crystal  symmetry  system  functional  unrelaxed E_form [eV]
HfSnO4  No. 115  point defect V_Sn (q = 0), Sn-rich regime  ML-r²SCAN  14
Ba8AgCu5  No. 82  point defect V_Ba (q = 0), Ba-rich regime  ML-r²SCAN  1.7